# Estimates from a network trained on simulations (not simulated directly)

compound	symmetry	theory	effective mass (holes) [mₑ]
CsRbCl4	C2/c, #15	ML-r²SCAN+rVV10	7
KSrNb2O6F	Fmm2, #42	ML-DFT (r2SCAN)	2.5
C9H14CdN3NaO10	P-1, #2	ML-r²SCAN+rVV10	12
Rb2NaBO3	C2, #5	ML-DFT (r2SCAN)	10